Neural-network predictions (not simulated directly).

ML-r2SCAN run on Ba4Ga3FeNi3Ge in P-421m finished: intrinsic resistivity at 300 K = 93 μΩ·cm
ML-PBEsol run on Sr3Mn2AmO8 in Amm2 finished: intrinsic resistivity at 300 K = 46 μΩ·cm
ML-PBEsol+SOC run on Re2RuIr in P-6m2 finished: intrinsic resistivity at 300 K = 13 μΩ·cm
ML-PBEsol run on Cs4SbAs7Pd8 in P4/nmm finished: intrinsic resistivity at 300 K = 41 μΩ·cm